1. Pd2HfO6 [Pmn21, orthorhombic], V_O migration, ion charge: -2, path: the easiest: ML-r2SCAN on a learned potential's paths migration barrier 1.27 eV
2. La0.5Y0.5Al0.5In0.5O3/BiSc0.75Al0.25O3, pseudomorphic on La0.5Y0.5ScO3(001): an ML model of a dielectric-dependent hybrid + spin-orbit coupling (remark: this method failed a lab check) conduction band offset Ec(BiAl0.25Sc0.75O3) − Ec(La0.5Y0.5Al0.5In0.5O3) -1.74 eV
3. amorphous Al19Zr17.3Hf3.3Y1.7O31.7N27: ML-r2SCAN+rVV10 (remark: a learned potential made the glass) ΔEf -2.52 eV/atom
4. ordered Ba0.5Sr0.5Al4In8(102) slab [I4mm, tetragonal]: ML-RPBE adsorption energy of atomic hydrogen at the GGA-RPBE level 0.01 eV
5. TiAl(101) on ZnAl2O4(001) (spinel structure): ML-r2SCAN+rVV10 with HSE06 band edges electron barrier height 1.87 eV
6. Ni(001)–SrF2(111) (fluorite type) interface: ML-r2SCAN+rVV10 (remark: this method failed a lab check) interface separation energy 0.62 J m⁻²
7. CsRbAsHCl6 [Cm]: ML-HSE06 predicted Eg 4.02 eV
8. CaAl2O4(100) slab [Fd-3m, cubic], from the bulk band edges: ML-HSE06 ionization potential 6.39 eV